# Output of a DFT surrogate (not simulated directly)

LaCuSeTe (P4/nmm), (001) surface, from the bulk band edges; ML-DFT (r2SCAN); conduction band minimum below the vacuum level 4.3 eV
Eu2CaAl2As4 (C2/m); ML-r²SCAN+rVV10; vibrational Helmholtz free energy at 298 K -27 meV/atom
ZnTa2N4 (I-42d), T = 300 K; ML-DFT (r2SCAN); lattice thermal conductivity κl in the c direction 12 W m⁻¹ K⁻¹
Al2GeSe4 (P-3m1); ML-DFT (r2SCAN); conduction-band density-of-states effective mass 1.2 m_e